A fitted model's guesses for possibly hypothetical materials:

Task: estimate the ML-r2SCAN with HSE06 band edges result for the point defect Te_S in Y3CuGeS7 in P63 (remark: further charges may be stable).
Answer: charge-state transition level (0/−) referenced to the VBM 2.62 eV

Task: estimate the ML-HSE06 result for the point defect C_O in NiSe2O5 in C2/c (remark: further charges may be stable).
Answer: charge-state transition level (0/−) referenced to the VBM 2.47 eV

Task: estimate the ML-DD-RSH-CAM result for the point defect V_N in MgAl2SiN4 in I-42m (remark: further charges may be stable).
Answer: charge-state transition level (0/−) referenced to the VBM 5.14 eV

Q: What does ML-HSE06 give for the point defect Be_Ga in HgGa2Te4 in I-4 (remark: further charges may be stable)?
A: The charge-state transition level (0/−) referenced to the VBM is 0.02 eV.

Q: What does ML-HSE06 give for the point defect B_O in La2O2(O2) in C2/m (remark: further charges may be stable)?
A: The charge-state transition level (0/−) referenced to the VBM is 3.46 eV.

Task: estimate the ML-r2SCAN with HSE06 band edges result for the point defect V_N in SrSi7N10 in Pc (remark: further charges may be stable).
Answer: charge-state transition level (0/−) referenced to the VBM 3.38 eV

Q: What does ML-r2SCAN with HSE06 band edges give for the point defect Mn_Al in chalcopyrite GaAlN2 (remark: further charges may be stable)?
A: The charge-state transition level (0/−) referenced to the VBM is 2.48 eV.

Task: estimate the ML-HSE06 result for the point defect N_S in RhAsS in Pca21 (remark: further charges may be stable).
Answer: charge-state transition level (0/−) referenced to the VBM 0.42 eV

Q: What does ML-r2SCAN with HSE06 band edges give for the point defect V_S in RbLiNp2S4 in Cmcm (remark: further charges may be stable)?
A: The charge-state transition level (0/−) referenced to the VBM is 1.67 eV.

Q: What does ML-r2SCAN with HSE06 band edges give for Ca on Ba's site in BaSi2O5 in Cmce (remark: further charges may be stable)?
A: The charge-state transition level (0/−) referenced to the VBM is 5.77 eV.

Task: estimate the ML-HSE06 result for the point defect V_F in C13H12F3NO2 in P21 (remark: further charges may be stable).
Answer: charge-state transition level (0/−) referenced to the VBM 4.06 eV

Q: What does ML-HSE06 give for the point defect V_Gd in rhombohedral Gd6UO12 (remark: further charges may be stable)?
A: The charge-state transition level (0/−) referenced to the VBM is 1.45 eV.